Neural-network predictions for materials that may not exist (not simulated directly):

With ML-DFT-r2SCAN, we obtain for ordered CdTe$_{0.5}$Se$_{0.5}$ (P-4m2) a first-order pressure coefficient of the electronic gap of 44 meV/GPa. Calculations on Tl$_3$InPd$_8$F$_{24}$ (P4$_2$/mnm) with ML-DFT-r2SCAN yield a first-order pressure coefficient of the electronic gap of -3 meV/GPa. Calculations on In3Ag3Te3Pb2S7 (P-1) with ML-r2SCAN+rVV10 yield a first-order pressure coefficient of the electronic gap of -45 meV/GPa. Calculations on La2Al6Te3Se9 (Cm) with ML-DFT-r2SCAN yield a first-order pressure coefficient of the electronic gap of -15 meV/GPa. With ML-r2SCAN+rVV10, we obtain for Ca2 La1 Li1 Se4 (P1̄, #2) a first-order pressure coefficient of the electronic gap of -61 meV/GPa. With ML-r2SCAN+rVV10, we obtain for CdGaAsSe (R3m) a first-order pressure coefficient of the electronic gap of 78 meV/GPa. Calculations on ScAl$_4$Sb$_5$ (Imm2) with ML-r2SCAN+rVV10 yield a first-order pressure coefficient of the electronic gap of -28 meV/GPa. Calculations on FrCaV$_4$Te$_3$O$_{15}$ (P1) with ML-r2SCAN+U yield a first-order pressure coefficient of the electronic gap of -19 meV/GPa. With ML-r2SCAN+U, we obtain for AcSb$_3$(VO$_4$)$_6$ (C2/c) a first-order pressure coefficient of the electronic gap of 38 meV/GPa. Calculations on Li$_4$Mn$_3$Co$_5$O$_{14}$ (P-42m) with ML-r2SCAN+U yield a first-order pressure coefficient of the electronic gap of -4 meV/GPa. With ML-DFT-r2SCAN, we obtain for Cs2Rb4Cd3Ge3Se12 (P-1) a first-order pressure coefficient of the electronic gap of 28 meV/GPa. With ML-DFT-r2SCAN, we obtain for Ba$_4$Ti$_3$Si$_6$Ge$_2$O$_{25}$ (P4/mbm) a first-order pressure coefficient of the electronic gap of 5 meV/GPa. Calculations on C$_{13}$H$_9$N$_5$O$_5$Sb (C2/c) with ML-r2SCAN+rVV10 yield a first-order pressure coefficient of the electronic gap of -57 meV/GPa. Calculations on NiTiWO$_6$ (P2$_1$/m) with ML-r2SCAN+U yield a first-order pressure coefficient of the electronic gap of -11 meV/GPa. Calculations on RbMgPO4 (P63/m) with ML-DFT-r2SCAN yield a first-order pressure coefficient of the electronic gap of 90 meV/GPa. Calculations on NaLi$_7$Al$_8$O$_{16}$ (Imm2) with ML-DFT-r2SCAN yield a first-order pressure coefficient of the electronic gap of 52 meV/GPa. With ML-DFT-r2SCAN, we obtain for Cs$_3$Ca$_2$V$_5$Si$_2$O$_{20}$ (P31m) a first-order pressure coefficient of the electronic gap of 19 meV/GPa. Calculations on C$_9$H$_8$O$_4$W (P-3m1) with ML-r2SCAN+rVV10 yield a first-order pressure coefficient of the electronic gap of -110 meV/GPa. With ML-r2SCAN+U+rVV10, we obtain for Ni$_2$Ge(BO$_3$)$_2$ (R-3) a first-order pressure coefficient of the electronic gap of -32 meV/GPa. Calculations on Ca$_7$Y$_2$Sb$_2$O$_{15}$ (Cmc2$_1$) with ML-DFT-r2SCAN yield a first-order pressure coefficient of the electronic gap of 36 meV/GPa. With ML-DFT-r2SCAN, we obtain for Ir$_3$P$_{11}$ (C2) a first-order pressure coefficient of the electronic gap of -6 meV/GPa. Calculations on YH2Br (P-3m1) with ML-r2SCAN+rVV10 yield a first-order pressure coefficient of the electronic gap of -21 meV/GPa. With ML-r2SCAN+rVV10, we obtain for Sr8Mg4S3O9 (P3) a first-order pressure coefficient of the electronic gap of 52 meV/GPa.